A fitted model's guesses

CuAsS2 (space group R-3, no. 148) by ML-r2SCAN + SOC -> E_g (r2SCAN+SOC) 0.90 eV
Zr12Ti8Be5 (space group Imma) by ML-r²SCAN -> calculated density 5.43 g/cm3
La2Mg3Cu9 (space group C222) by ML-r²SCAN -> C33 126 GPa
Pt2HfAl (space group Fm-3m) by ML-r²SCAN -> volume-normalized absorption cross section of a small nanosphere in water (700–1350 nm) 4.33 μm²/μm³
PbZnIn4Sc4F30 (space group P-1, no. 2) by ML-r2SCAN+rVV10 -> cohesive energy E_c 4.76 eV/atom
LSO (Lu2SiO5) (space group C2/c, no. 15), Co dopant on a Lu site by ML-HSE (remark: further charges may be stable) -> trap depth E_c − E_t (0/-) 4.17 eV
Sr2Fe6HgP6 (space group P1, no. 1) by ML-r²SCAN -> √⟨v_F²⟩ 1.88 ×10⁵ m/s
YPd14Tl (space group P4/mmm) by ML-r²SCAN -> average volume per atom 15.9 Å^3/atom
Ti5Ru4Zn (space group P4/mmm, no. 123) by ML-r²SCAN -> imaginary part of the interband dielectric function at 5 eV 12.6
PbSe (space group Fm-3m), La on Pb's site, in the growth that favours it most by ML-r2SCAN+rVV10 with HSE06 band edges (remark: further charges may be stable) -> defect formation energy at the valence band maximum (q = +1) -0.54 eV
NaTiO(SbO4) (space group P21/c, no. 14), temperature: 300 K by ML-r²SCAN -> wave-like tunneling share of κ_L in percent 24.6
InICl2 (space group P-1, no. 2) by ML-r2SCAN+rVV10 shifted to the HSE06 gap -> Abbe's number 19.2